{"compound": "Sm2SeCl4", "space_group": "C2/c, monoclinic", "system": "absolute temperature 300 K", "method": "ML-r2SCAN", "median speed of heat-carrying phonons [km/s]": 2.00}
{"compound": "NbVCu6Te8", "space_group": "P-4m2, tetragonal", "system": "absolute temperature 300 K", "method": "ML-r²SCAN+rVV10", "median speed of heat-carrying phonons [km/s]": 1.70}
{"compound": "BeHgTe2", "space_group": "Pna2_1, orthorhombic", "system": "absolute temperature 300 K", "method": "ML-r2SCAN", "median speed of heat-carrying phonons [km/s]": 1.56}
{"compound": "Pt2GaNaO6", "space_group": "C2/c, monoclinic", "system": "absolute temperature 300 K", "method": "ML-r2SCAN", "median speed of heat-carrying phonons [km/s]": 2.84}